crystal & method & remark & work of separation [J/m²] \\
\hline
Ag(111) on MgF2(101) (rutile structure) & ML-r2SCAN+rVV10 & this method failed a lab check & 0.44 \\
Ce(001)/matlockite-structured LaOCl(001) interface & ML-r2SCAN+rVV10 & this method failed a lab check & 0.61 \\
Fe(110) on In2O3(11−20) (corundum structure) & ML-r2SCAN+rVV10 & this method failed a lab check & 2.58 \\
Ti(0001)/TiAl-terminated antiperovskite-structured Ti3AlN(001) interface & ML-r2SCAN+rVV10 & this method failed a lab check & 3.51 \\
Ba(110)/W-terminated CuAl2-structured W2B(001) interface & ML-r2SCAN+rVV10 & this method failed a lab check & 2.06 \\
Pb(001)/anti-CdI2-structured Ta2C(01−11) interface & ML-r2SCAN+rVV10 & this method failed a lab check & 1.73 \\
Al3Sc(111) on Ni2Si(210) (Co2Si structure) & ML-r2SCAN+rVV10 & this method failed a lab check & 3.11 \\
AgMg(110)/FeB-structured TiSi(001) interface & ML-r2SCAN+rVV10 & this method failed a lab check & 1.96 \\